Estimates, from a fitted model

Columns: ML-estimated bulk modulus K [GPa]; ML-estimated melting temperature T_m [K]; ML-estimated thermal conductivity κ [W/(m K)]
hexagonal ZrMoMn (P63/mmc, hexagonal): 167 1900 13
cubic O4P (Pm-3m, cubic): 15.2 360 7.0
ZnVH4C3N2O4: 34.5 740 2.0
Mn3PdGa0.9B0.1: 112 1300 10
Lu2IrIn8: 75 1300 36
Li3LaB2S6: 42.7 1200 1.4
NaCeFe4As4: 69 1400 2.6
AlS: 31.9 1400 12
Gd0.9La0.1Pd3B0.35: 146 1600 19
monoclinic Rh3Se4 (C2/m, monoclinic): 100 1200 2.2
Co3Mo3Sb0.95P0.05: 227 1600 3.1
Li3NiH5: 36.7 790 18
Si0.76Ge0.19S: 24.1 990 3.2
LaZnO3: 145 1800 4.2
Rh0.9Ir0.1: 275 2100 130
TlCoAsO4: 49.5 1100 1.7
KFeSi2O6: 70 1400 4.4
Re2O: 340 2400 29
FeAsSe3: 30.9 870 3.1
TiAs2: 125 1500 5.9
Ce2Si4N2O9: 101 1800 4.3
SeSn2Te: 38.6 970 1.0
Tb2Te3: 54 1800 1.1
Mn0.9Cd0.1Se: 51 1500 2.3